Estimates for ideal, clean interfaces

surrogate r2SCAN+rVV10 gives B₂₇-TiB(210) covered by fcc Cu(111) a separation work of 3.4 J/m2.
surrogate r2SCAN+rVV10 gives cubic Pd₃Sn(111) covered by cubic FeCo(110) a separation work of 3.44 J/m2.
surrogate r2SCAN+rVV10 gives I4/mmm Rb2HgO2(101) on Fm-3m Li2Te(111) a separation work of 0.63 J/m2.
surrogate r2SCAN+rVV10 predicts that P-3m1 Ag2BaS2(0001) on I4/mmm Bi2O2Se(101) has a separation work of 0.73 J/m2.